# A fitted model's guesses (not simulated directly)

## amorphous Al2O3–La2O3 (62 mol% Al2O3, 38 mol% La2O3)
ML-r2SCAN results
remark: a learned potential made the glass
predicted E_g including tail states: 4.1 eV

## SnAg4La5 (space group P4/mmm)
ML-r2SCAN results
ω_p: 3.4 eV

## Ti2FeGe3 (space group Amm2)
ML-PBEsol results
heat of formation: -0.5 eV/atom

## ScNi2Ga/Si(001) Schottky contact, with N segregated at the interface
ML-r2SCAN with HSE06 band edges results
remark: this method failed a lab check
Schottky barrier to the conduction band: 0.3 eV

## Bi2SrLi2K2 (space group R-3m), (0001) surface plane
ML-r2SCAN+rVV10 results
ionisation energy: 2.0 eV

## OsMo on a-Al2O3
ML-r2SCAN results
remark: a learned potential made the glass
unrelaxed work of separation: 2.3 J/m²

## Bi2CaBa2 (space group Cmc2_1), K_Ba defect
ML-r2SCAN+rVV10 with HSE06 band edges results
remark: further charges may be stable
acceptor ionization energy (0/-): 0.0 eV

## K(110) on a rock salt-type KBr(110) substrate
ML-r2SCAN+rVV10 results
remark: this method failed a lab check
work of separation W_sep: 0.2 J/m²